Neural-network predictions for possibly hypothetical materials:

With ML-evGW0, we obtain for AlCd2CuSe4 in P2, monoclinic an estimated band gap of 1.6 eV. Calculations on Ca3CrN4 in Pnma, orthorhombic with ML-HSE06 yield an estimated band gap of 2.6 eV. Calculations on LiMo3O8 in Pna2_1, orthorhombic with ML-HSE06 yield an estimated band gap of 1.2 eV. With ML-HSE06, we obtain for Cd2S3SeZn2 in C2, monoclinic an estimated band gap of 2.4 eV. Calculations on Ge2P2Zn in F222, orthorhombic with ML-HSE06 yield an estimated band gap of 1.1 eV. Calculations on Ir2MnGa in Fm-3m with ML-HSE06 yield an estimated band gap of 0.0 eV. With ML-G0W0 with spin-orbit coupling, we obtain for YSc3Pb2S8 in P-4m2 an estimated band gap of 1.9 eV. Calculations on Al4AsSb3 in P-43m, cubic with ML-HSE06 yield an estimated band gap of 1.4 eV.